Formula, Theory, Electron barrier [eV]
film of Cu₃Au(111) on layered boron nitride-type BN(0001), ML-r²SCAN+rVV10 with HSE06 band edges, 3.53
film of Al₃Sc(111) on diamond-type C(110), ML-r²SCAN+rVV10 with HSE06 band edges, 4.15
Sc(0001) on TiO2-ended SrTiO3(001) (cubic perovskite structure), ML-r²SCAN+rVV10 with HSE06 band edges, -0.08
film of Pt₃Sn(111) on Y₂Si₂O₇(111), ML-r²SCAN+rVV10 with HSE06 band edges, 3.15
film of CoAl(110) on Sn-ended SrSnO₃(010), ML-r²SCAN+rVV10 with HSE06 band edges, 0.57
film of TiAl(101) on Sn-ended CaSnO₃(010), ML-r²SCAN+rVV10 with HSE06 band edges, 0.55
Be(0001) on LiTaO3(11−20) (lithium niobate structure), ML-r²SCAN+rVV10 with HSE06 band edges, 1.09
film of Rh(001) on SrF₂(111), ML-r²SCAN+rVV10 with HSE06 band edges, 3.85
film of Zn(0001) on LaAlO₃(112̄0), ML-r²SCAN+rVV10 with HSE06 band edges, 1.26
film of Cr(110) on LaInO₃(010), ML-r²SCAN+rVV10 with HSE06 band edges, 1.00
film of Sc(0001) on MgO(001), ML-r²SCAN+rVV10 with HSE06 band edges, 1.89
film of Os(0001) on rutile-type SiO₂(100), ML-r²SCAN+rVV10 with HSE06 band edges, 3.04
film of Pd(111) on 4H-type SiC(112̄0), ML-r²SCAN+rVV10 with HSE06 band edges, 1.77
film of Mg(0001) on corundum-type Ga₂O₃(011̄2), ML-r²SCAN+rVV10 with HSE06 band edges, 0.32
film of CoAl(110) on WO₃(001), ML-r²SCAN+rVV10 with HSE06 band edges, 0.10
film of AgMg(110) on 4H-type SiC(112̄0), ML-r²SCAN+rVV10 with HSE06 band edges, 1.62
film of Ga(010) on BaSO₄(001), ML-r²SCAN+rVV10 with HSE06 band edges, 4.17
Al(111) on CaO(110) (rock salt structure), ML-r²SCAN+rVV10 with HSE06 band edges, 1.26
film of Rh(001) on Li₂SiO₃(100), ML-r²SCAN+rVV10 with HSE06 band edges, 3.35
film of Os(0001) on MgGa₂O₄(001), ML-r²SCAN+rVV10 with HSE06 band edges, 1.78
film of Tl(0001) on corundum-type In₂O₃(011̄2), ML-r²SCAN+rVV10 with HSE06 band edges, -0.17
film of Os(0001) on Sr-ended SrHfO₃(101), ML-r²SCAN+rVV10 with HSE06 band edges, 2.83
Au(001) on SrO-ended SrTiO3(001) (cubic perovskite structure), ML-r²SCAN+rVV10 with HSE06 band edges, 1.93
film of Ta(110) on YF₃(001), ML-r²SCAN+rVV10 with HSE06 band edges, 3.51